{"formula": "monoclinic SrAu4Ge2", "sg": "Pc, no. 7", "xc": "ML-DFT (r2SCAN)", "magnetic moment [μ_B/atom]": 0.000}
{"formula": "Gd2LuB9", "sg": "I41md", "xc": "ML-DFT (PBEsol)", "magnetic moment [μ_B/atom]": 0.000}